Task: estimate the ML-r²SCAN result for Sr₂Pd₃Al₉ [I4̄, #82].
Answer: mean sound speed 3.9 km/s

Q: What does ML-r²SCAN give for La₂Pd₅Zn₅ [Pmmm, #47]?
A: The mean sound speed is 2.4 km/s.

Task: estimate the ML-r²SCAN result for Hf₄Zr₂As [I4/mmm, #139].
Answer: mean sound speed 2.4 km/s

Q: What does ML-r²SCAN give for ZrTaNi₆ [P6̄m2, #187]?
A: The mean sound speed is 3.3 km/s.

Q: What does ML-r²SCAN give for V₄As₂CN [P3̄m1, #164]?
A: The mean sound speed is 4.5 km/s.

Task: estimate the ML-r²SCAN result for CaLi₂SiF₈ [P2/m, #10].
Answer: mean sound speed 3.5 km/s

Task: estimate the ML-r2SCAN+rVV10 result for Cs5SnAs2P [Pnma].
Answer: mean sound speed 1.5 km/s

Task: estimate the ML-r2SCAN+rVV10 result for Cr₁₀H₁₂O₄S [P2₁, #4].
Answer: mean sound speed 3.3 km/s

Task: estimate the ML-r²SCAN result for Zr₂CrPt [P4/mmm, #123].
Answer: mean sound speed 2.5 km/s

Q: What does ML-r²SCAN give for URhCu [P6̄2m, #189]?
A: The mean sound speed is 1.9 km/s.

Task: estimate the ML-r²SCAN result for Zr₅NiZn₄ [Pmma, #51].
Answer: mean sound speed 2.7 km/s

Q: What does ML-r²SCAN give for Ba₄MgAg₂N₄ [P3m1, #156]?
A: The mean sound speed is 2.1 km/s.

Q: What does ML-r²SCAN give for Ge(PoO3)2 [P21/c]?
A: The mean sound speed is 2.4 km/s.

Q: What does ML-r²SCAN give for HfGe2O6 [C2/c]?
A: The mean sound speed is 3.3 km/s.

Task: estimate the ML-r²SCAN result for BaMgPd4Hf2 [P2].
Answer: mean sound speed 1.8 km/s

Task: estimate the ML-r²SCAN result for La4CuIn3 [P4/mmm].
Answer: mean sound speed 2.0 km/s

Task: estimate the ML-r²SCAN result for LuTcGeF [P4/nmm, #129].
Answer: mean sound speed 2.4 km/s

Task: estimate the ML-r²SCAN result for CaIn₄Sn₆ [I4̄2m, #121].
Answer: mean sound speed 1.16 km/s

Q: What does ML-r²SCAN give for Ti2Al [P42/mnm]?
A: The mean sound speed is 4.7 km/s.

Task: estimate the ML-r2SCAN+rVV10 result for FeHfTe2 [P3m1].
Answer: mean sound speed 1.7 km/s

Q: What does ML-r²SCAN give for TiNb₂V₂Si₂N₃ [C2/m, #12]?
A: The mean sound speed is 5.0 km/s.

Task: estimate the ML-r²SCAN result for Ir₃Ga [I4/mmm, #139].
Answer: mean sound speed 2.9 km/s

Q: What does ML-r²SCAN give for NaIO₄ [I4₁/a, #88]?
A: The mean sound speed is 2.4 km/s.

Task: estimate the ML-r²SCAN result for BaSr3Ga14Si2 [P-4m2].
Answer: mean sound speed 2.7 km/s

Task: estimate the ML-r²SCAN result for Ba2GaSn6 [P-3m1].
Answer: mean sound speed 1.9 km/s

Q: What does ML-r²SCAN give for InRh₃Ga₂ [P3̄m1, #164]?
A: The mean sound speed is 2.8 km/s.

Task: estimate the ML-r²SCAN result for Ta₂Ir₂TeSb [I4̄2d, #122].
Answer: mean sound speed 2.4 km/s

Task: estimate the ML-r2SCAN+U result for FeAlSbO₆ [C2/c, #15].
Answer: mean sound speed 4.8 km/s

Q: What does ML-r2SCAN+rVV10 give for La8GeTe4S3 [R-3m]?
A: The mean sound speed is 2.7 km/s.

Q: What does ML-r²SCAN give for BiRhO₃ [C2/m, #12]?
A: The mean sound speed is 2.7 km/s.

Q: What does ML-r²SCAN give for Al₆Zn₄B₃Sb₂Ru₉ [P4/mmm, #123]?
A: The mean sound speed is 3.8 km/s.

Q: What does ML-r²SCAN give for Sc₂Al₉In₅CuRh₅ [Pmm2, #25]?
A: The mean sound speed is 3.3 km/s.